ML-hybrid DFT (HSE06) predicts that oxygen-site phosphorus (P(O)) in trigonal nickel cadmium oxide NiCd7O8 in P3m1, #156 (remark: further charges may be stable) has a (+/0) level relative to the valence band maximum of 0.91 eV.

ML-DD-RSH-CAM predicts that Ge on In's site in In7AlAs8 in F-43m (remark: further charges may be stable) has a (+/0) level relative to the valence band maximum of 0.75 eV.

ML-r²SCAN+rVV10 with HSE06 band edges gives oxygen-site chlorine (Cl(O)) in monoclinic O3 Pd1 Se1 in P2_1/m, #11 (remark: further charges may be stable) a (+/0) level relative to the valence band maximum of 1.22 eV.

ML-hybrid DFT (HSE06) gives an arsenic antisite on the gallium site (As(Ga)) in hexagonal gallium arsenide GaAs in P6_3mc, #186 (remark: further charges may be stable) a (+/0) level relative to the valence band maximum of 0.67 eV.

ML-r²SCAN+rVV10 with HSE06 band edges gives barium-site dysprosium (Dy(Ba)) in tetragonal barium gallium aluminum telluride BaGaAlTe4 in P4/nbm, #125 (remark: further charges may be stable; 4f levels left out) a (+/0) level relative to the valence band maximum of 1.63 eV.

ML-r²SCAN with HSE06 band edges predicts that Ho on Zn's site in ZnInAlO4 in Cmcm (remark: further charges may be stable; 4f levels left out) has a (+/0) level relative to the valence band maximum of 3.28 eV.

ML-hybrid DFT (HSE06) predicts that Zr on Hf's site in CeHf3O8 in P-3 (remark: further charges may be stable) has a (+/0) level relative to the valence band maximum of 0.49 eV.

ML-DD-RSH-CAM gives magnesium-site iron (Fe(Mg)) in monoclinic silver magnesium indium selenide AgMg2InSe4 in Cm, #8 (remark: further charges may be stable) a (+/0) level relative to the valence band maximum of 0.68 eV.

ML-r²SCAN with HSE06 band edges predicts that Dy on Sn's site in HfNiSn in F-43m (remark: further charges may be stable; 4f levels left out) has a (+/0) level relative to the valence band maximum of 0.01 eV.

ML-DD-RSH-CAM gives selenium-site nitrogen (N(Se)) in orthorhombic platinum tin selenide PtSnSe in Pca2_1, #29 (remark: further charges may be stable) a (+/0) level relative to the valence band maximum of 0.07 eV.

ML-r²SCAN with HSE06 band edges predicts that silver-site scandium (Sc(Ag)) in trigonal silver thallium gallium oxide Ag2TlGaO4 in P-3m1, #164 (remark: further charges may be stable) has a (+/0) level relative to the valence band maximum of 1.23 eV.

ML-DD-RSH-CAM gives a hydrogen interstitial (H(i)) in rhombohedral indium iron oxide InFeO3 in R-3, #148 (remark: further charges may be stable) a (+/0) level relative to the valence band maximum of 3.92 eV.

ML-hybrid DFT (HSE06) gives germanium-site antimony (Sb(Ge)) in tetragonal Cd1 Cu2 Ge1 Se4 in I-42m, #121 (remark: further charges may be stable) a (+/0) level relative to the valence band maximum of 0.71 eV.

ML-r²SCAN+rVV10 with HSE06 band edges predicts that oxygen-site nitrogen (N(O)) in monoclinic Ba1 O3 Te1 in P2_1/m, #11 (remark: further charges may be stable) has a (+/0) level relative to the valence band maximum of 1.48 eV.

ML-hybrid DFT (HSE06) predicts that La on Hg's site in HgAl2Te4 in I-42m (remark: further charges may be stable) has a (+/0) level relative to the valence band maximum of 1.58 eV.

ML-r²SCAN with HSE06 band edges predicts that magnesium-site aluminum (Al(Mg)) in monoclinic magnesium vanadium oxide MgV2O6 in C2/m, #12 (remark: further charges may be stable) has a (+/0) level relative to the valence band maximum of 3.20 eV.

ML-hybrid DFT (HSE06) predicts that gallium-site platinum (Pt(Ga)) in tetragonal gallium aluminum phosphide Ga3AlP4 in I-42m, #121 (remark: further charges may be stable) has a (+/0) level relative to the valence band maximum of 0.50 eV.

ML-hybrid DFT (HSE06) predicts that oxygen-site nitrogen (N(O)) in monoclinic B4 Ba2 O11 Sc2 in C2/c, #15 (remark: further charges may be stable) has a (+/0) level relative to the valence band maximum of 0.60 eV.

ML-hybrid DFT (HSE06) predicts that oxygen-site iodine (I(O)) in monoclinic Ag6 O7 Si2 in P2_1, #4 (remark: further charges may be stable) has a (+/0) level relative to the valence band maximum of 1.51 eV.

ML-r²SCAN+rVV10 with HSE06 band edges predicts that tellurium-site nitrogen (N(Te)) in cubic cadmium telluride CdTe in F-43m, #216 (remark: further charges may be stable) has a (+/0) level relative to the valence band maximum of 0.01 eV.

ML-DD-RSH-CAM predicts that copper-site chromium (Cr(Cu)) in tetragonal Cu3 P1 Se4 in I-42m, #121 (remark: further charges may be stable) has a (+/0) level relative to the valence band maximum of 0.91 eV.

ML-hybrid DFT (HSE06) gives phosphorus-site oxygen (O(P)) in trigonal barium magnesium phosphide BaMg2P2 in P-3m1, #164 (remark: further charges may be stable) a (+/0) level relative to the valence band maximum of 1.71 eV.

ML-hybrid DFT (HSE06) predicts that a vacancy on the germanium sublattice (V(Ge)) in tetragonal Ge1 P4 Sr4 in P4_2/nmc, #137 (remark: further charges may be stable) has a (+/0) level relative to the valence band maximum of 0.88 eV.

ML-r²SCAN with HSE06 band edges predicts that rubidium-site barium (Ba(Rb)) in monoclinic H2 O3 P1 Rb1 in P2_1/c, #14 (remark: further charges may be stable) has a (+/0) level relative to the valence band maximum of 5.91 eV.